Approximate values: calculated results with some random noise added.

For reference, the approximate HSE E_m (3D) for Pdᵢ diffusion in 3C-SiC (1+ charge state, unpaired electrons: 1) is about 1.1 eV.
For Geᵢ diffusion in tetragonal SnO (neutral charge state), approximate HSE gives the migration barrier in the (0 0 1) plane as about 0.1 eV.
Estimated E_m along [0 0 1] for Mnᵢ diffusion in rutile TiO₂ (3+ charge state, unpaired electrons: 4) (approximate HSE): 0.26 eV.
Checked the approximate HSE E_m (3D) for Ni migration by the interstitial mechanism in GaAs (F-43m, zinc-blende, charge 0) and got 0.1 eV.
System: Alᵢ diffusion in tetragonal SrTiO₃ (3+ charge state); functional: approximate HSE; E_m (3D): 0.73 eV.
For a system consisting of Zrᵢ diffusion in diamond-cubic Si (neutral charge state, unpaired electrons: 2) (remark: At the lowest form or the saddle a carrier is only weakly bound, and spreads over much of the supercell), the approximate r²SCAN E_m (3D) is 2.6 eV.
The predicted E_m (3D) for Cl migration by the vacancy mechanism in Y3Al5O12 (Ia-3d, garnet, on O's site, paired with a vacancy of O, charge +3), using approximate HSE, is 2.2 eV.
Checked the approximate HSE E_m along [1 0 0] for La migration by the vacancy mechanism in TiO2 (I41/amd, anatase, on Ti's site, paired with a vacancy of Ti, charge -5) and got 3.1 eV.
The table lists the approximate HSE E_m (3D) for migration of the Cl_{O}–Va_{O} pair in rutile SnO₂ (3+ charge state) as 1.6 eV.
Note on Sᵢ diffusion in orthorhombic Si₂N₂O (neutral charge state): E_m along [0 0 1] with approximate HSE is about 0.7 eV.
